Estimated by a model fitted to DFT

crystal & symmetry & case & theory & remark & result \\
\hline
corundum (Al2O3) & - & Li in place of one Al atom next to Mg on the Al site & ML-predicted HSE06 & shallow levels aren't counted & transition level below conduction band (+1/0) 7.44 eV \\
4H-SiC & P63mc & In on C's site next to Sc on Si's site & ML-predicted HSE06 & - & binding energy of the pair in charge state -2 -0.5 eV \\
α-quartz SiO2 & - & substitutional C on the O site directly beside one Li atom in an interstitial position & ML-predicted HSE06 & - & binding energy of the +3 complex -1.64 eV \\
m-ZrO2 & - & Ag at a site normally held by Zr paired with substitutional Ge on the Zr site at nearest-neighbour distance & ML-predicted HSE06 & shallow levels aren't counted & CBM-referenced depth of ε(-2/-3) 3.19 eV \\
monoclinic HfO2 & - & Ti occupying one Hf site with Na at an interstitial site as its nearest neighbour & ML-estimated HSE06 & - & pair binding energy at total charge -1 1.12 eV \\
Si & Fd-3m & migration of interstitial Al, diamond-cubic, charge -1 & estimated r2SCAN & - & migration barrier 0.97 eV \\
BN & F-43m & 1NN complex of substitutional S on the N site with one Be atom in an interstitial position & surrogate HSE06 & shallow levels aren't counted & (+1/-1) level measured from the valence band maximum 5.72 eV \\
β-Ga2O3 & C2/m & V_Ga defect and the B-on-Ga substitution on neighbouring sites & ML-estimated HSE06 & shallow levels aren't counted & -2/-3 thermodynamic level below the CBM 1.97 eV \\